## bcc W(100)/ZrSi2(010) junction
ML-r2SCAN+rVV10 results
remark: this method failed a lab check
work of separation (WoS): 5.57 J/m2

## Bi2Ru2O7(111)/Nb3Au(100) junction
ML-r2SCAN+rVV10 results
remark: this method failed a lab check
work of separation (WoS): 4.30 J/m2

## Pnma Ru4Si3(001) on I-43d Bi4Si3O12(110)
ML-r2SCAN+rVV10 results
remark: this method failed a lab check
work of separation (WoS): 1.48 J/m2

## Pm-3n V3Si(100) on Fm-3m Rh(111)
ML-r2SCAN+rVV10 results
remark: this method failed a lab check
work of separation (WoS): 5.40 J/m2

## CuNbO3(021)/Nb3Si(110) junction
ML-r2SCAN+rVV10 results
remark: this method failed a lab check
work of separation (WoS): 3.30 J/m2

## Nb3Au(111)/tetragonal HfO2(001) junction
ML-r2SCAN+rVV10 results
remark: this method failed a lab check
work of separation (WoS): 2.34 J/m2

## SrTl(111)/Sm2O2S(0001) junction
ML-r2SCAN+rVV10 results
remark: this method failed a lab check
work of separation (WoS): 0.70 J/m2

## Hf2Te(001)/Zr3Ge(110) junction
ML-r2SCAN+rVV10 results
remark: this method failed a lab check
work of separation (WoS): 2.26 J/m2

## Fm-3m PbS(100) on I4/mcm Co2B(110)
ML-r2SCAN+rVV10 results
remark: this method failed a lab check
work of separation (WoS): 2.23 J/m2

## tetragonal MoO2(100)/FeSe2(001) junction
ML-r2SCAN+rVV10 results
remark: this method failed a lab check
work of separation (WoS): 0.84 J/m2

## C2/m CoGe(110) on P63mc ZnS(10-10) [4H polytype]
ML-r2SCAN+rVV10 results
remark: this method failed a lab check
work of separation (WoS): 1.36 J/m2

## Ti2C(110)/BP(111)B junction
ML-r2SCAN+rVV10 results
remark: this method failed a lab check
work of separation (WoS): 4.27 J/m2

## Nb(111)/HfH2(112) junction
ML-r2SCAN+rVV10 results
remark: this method failed a lab check
work of separation (WoS): 3.39 J/m2

## I4/mmm SrO2(001) on P3121 BaZnO2(10-10)
ML-r2SCAN+rVV10 results
remark: this method failed a lab check
work of separation (WoS): 0.86 J/m2

## Ba3In2O6(001)/BaTe(100) junction, fit 2
ML-r2SCAN+rVV10 results
remark: this method failed a lab check
work of separation (WoS): 0.57 J/m2

## hexagonal Co(0001)/TiS2(0001) junction
ML-r2SCAN+rVV10 results
remark: this method failed a lab check
work of separation (WoS): 1.65 J/m2

## NbP(001)/perovskite CaSnO3(001) junction
ML-r2SCAN+rVV10 results
remark: this method failed a lab check
work of separation (WoS): 3.57 J/m2

## AuSn(10-11)/Si(100) junction
ML-r2SCAN+rVV10 results
remark: this method failed a lab check
work of separation (WoS): 2.03 J/m2

## ZnCr2O4(100)/TlCl(100) junction
ML-r2SCAN+rVV10 results
remark: this method failed a lab check
work of separation (WoS): 0.71 J/m2

## LaNi2(110)/LaN(100) junction
ML-r2SCAN+rVV10 results
remark: this method failed a lab check
work of separation (WoS): 1.95 J/m2

## PdSi(101)/AgYTe2(100) junction, fit 3
ML-r2SCAN+rVV10 results
remark: this method failed a lab check
work of separation (WoS): 1.05 J/m2

## I4/mmm In(101) on P-3m1 Ag2F(01-11)
ML-r2SCAN+rVV10 results
remark: this method failed a lab check
work of separation (WoS): 1.29 J/m2

## TaC(100)/VIr3(111) junction
ML-r2SCAN+rVV10 results
remark: this method failed a lab check
work of separation (WoS): 3.52 J/m2

## MgCu2(110)/Bi4Te3(10-14) junction
ML-r2SCAN+rVV10 results
remark: this method failed a lab check
work of separation (WoS): 1.62 J/m2